Surrogate-model predictions

crystal & space group & case & method & result \\
\hline
LaAlO3 & - & interstitial Hf [+4], rhombohedral & surrogate r2SCAN & rate-limiting migration barrier 2.82 eV \\
zinc-blende GaSb & - & Mo_Ga with a neighbouring V_Ga, q = -1 & estimated HSE06 & migration barrier 1.83 eV \\
ZnS & - & 0 state of diffusing Pt interstitials, zinc-blende & ML-HSE06 & migration energy 0.82 eV \\
TiC & Fm-3m & N on Ti moving with a neighbouring V_Ti, rock-salt & surrogate r2SCAN & migration barrier 5 eV \\
zinc-blende ZnTe & - & Pt_int carrying total charge +1 & ML-r2SCAN & migration barrier 0.41 eV \\
zircon, ZrSiO4 & - & Cl_O-V_O pair with charge +3 & surrogate HSE06 & hopping barrier for long-range diffusion 2.89 eV \\
SiC & P63mc & O on C moving with a neighbouring V_C [+1], 4H & ML-r2SCAN & migration energy 3.95 eV \\
TaC & - & Ge on C moving with a neighbouring V_C, rock-salt & ML-r2SCAN & kinetic barrier to long-range diffusion 4.1 eV \\
GaN & P63mc & interstitial B diffusion, wurtzite, charge -1 & estimated r2SCAN & long-range migration barrier 1.71 eV \\
SnO2 & P42/mnm & interstitial Ti diffusion, rutile, charge +1 & ML-HSE06 & kinetic barrier to long-range diffusion 0.97 eV \\
WS2 & - & interstitial Mo with charge 0, bulk 2H & ML-estimated HSE06 & rate-limiting migration barrier 1.39 eV \\
zinc-blende ZnSe & - & interstitial Be carrying total charge 0 & ML-predicted r2SCAN & activation energy for migration 0.75 eV \\
fcc Al & - & As_Al–V_Al complex & ML-r2SCAN & diffusion barrier 0.88 eV \\
hexagonal La2O3 & - & vacancy-mediated As_La (V_La partner) carrying total charge -1 & ML-estimated r2SCAN & long-range migration barrier 2.19 eV \\
diamond & - & Fe on interstitial sites, q = 0 & estimated r2SCAN & long-range migration barrier 1.28 eV \\
WSe2 & P63/mmc & Nb interstitial, q = +1, bulk 2H & ML-r2SCAN & long-range migration barrier 1.5 eV \\